According to ML-r²SCAN, the (001) surface of Cs2ZnSi (space group P21/m) has an ionization potential of 1.39 eV.
According to ML-r²SCAN, the (102) surface of LuHfVN4 (space group P21/c) has an ionization potential of 4.59 eV.
At the ML-r2SCAN+U level, the (110) FeLiRb2F6 surface (space group Fm-3m) shows an ionization potential of 7.28 eV.
At the ML-r²SCAN level, the (0001) Li10N3At surface (space group P-6m2) shows an ionization potential of 3.59 eV.
According to ML-r2SCAN+rVV10, the (010) Lu2S3 surface (space group Pbcn) has an ionization potential of 6.24 eV.
At the ML-r²SCAN level, the (001) CsTe4 surface (space group P21/c) shows an ionization potential of 3.85 eV.
According to ML-r2SCAN+rVV10, the (530) Mn4ZnSe5 surface (space group Cmc21) has an ionization potential of 5.87 eV.
At the ML-r²SCAN level, the (110) Mo2NiO7 surface (space group C2/c) shows an ionization potential of 8.56 eV.
At the ML-r²SCAN level, the (001) ZrBiH7 surface (space group P21) shows an ionization potential of 6.07 eV.
According to ML-r2SCAN+rVV10, the (0001) ordered Hg0.2Zn0.8S surface (space group R3m) has an ionization potential of 5.82 eV.
At the ML-r2SCAN+U level, the (01-12) AlFeBi2O6 surface (space group R-3) shows an ionization potential of 5.30 eV.
According to ML-r2SCAN+rVV10, the (101) SnGe2O6 surface (space group P42/mnm) has an ionization potential of 8.09 eV.
At the ML-r²SCAN level, the (100) Cr3TlSe5 surface (space group C2/m) shows an ionization potential of 4.68 eV.
At the ML-r2SCAN+rVV10 level, the (010) surface of MgCd2Se3 (space group Imm2) shows an ionization potential of 6.32 eV.
According to ML-r2SCAN+rVV10, the (10-1) AuMnRaO4 surface (space group C2/m) has an ionization potential of 4.79 eV.
According to ML-r²SCAN, the (10-12) surface of NaBaSb (space group P63/mmc) has an ionization potential of 3.18 eV.
At the ML-r2SCAN+rVV10 level, the (100) SnAs4Se8 surface (space group F-43m) shows an ionization potential of 5.28 eV.
According to ML-r2SCAN+rVV10, the (001) surface of Sr3SiSn2As5 (space group C2/c) has an ionization potential of 4.25 eV.
According to ML-r²SCAN, the (110) RbGeSbO5 surface (space group Pna21) has an ionization potential of 5.33 eV.
According to ML-r²SCAN, the (11-20) SrBa2B2N4 surface (space group R-3m) has an ionization potential of 2.59 eV.
At the ML-r²SCAN level, the (10-13) NpAlCdO6 surface (space group P-31c) shows an ionization potential of 7.01 eV.
At the ML-r2SCAN+rVV10 level, the (10-3) surface of ZrNF (space group P21/m) shows an ionization potential of 5.77 eV.
At the ML-r2SCAN+rVV10 level, the (0001) SrIF surface (space group R-3m) shows an ionization potential of 6.92 eV.
At the ML-r2SCAN+rVV10 level, the (11-1) Sn9AgIrK4 surface (space group Fmm2) shows an ionization potential of 3.40 eV.
At the ML-r2SCAN+U level, the (102) surface of ZnSnO3 (space group Pnma) shows an ionization potential of 6.84 eV.
At the ML-r²SCAN level, the (0001) FeGeO3 surface (space group R-3) shows an ionization potential of 3.72 eV.
According to ML-r²SCAN, the (120) surface of Zn5TeS4 (space group I-4) has an ionization potential of 6.05 eV.
According to ML-r2SCAN+rVV10, the (0001) HoTlSe2 surface (space group R-3m) (remark: 4f levels left out) has an ionization potential of 4.17 eV.
According to ML-r²SCAN, the (10-11) CaPoO3 surface (space group R-3) has an ionization potential of 4.76 eV.
At the ML-r2SCAN+rVV10 level, the (100) GaCa3N3 surface (space group P21/c) shows an ionization potential of 2.57 eV.
At the ML-r2SCAN+rVV10 level, the (01-15) MgRb2Te2 surface (space group R-3m) shows an ionization potential of 3.96 eV.
According to ML-r²SCAN, the (112) KBa2O5V surface (space group I4/mcm) has an ionization potential of 2.94 eV.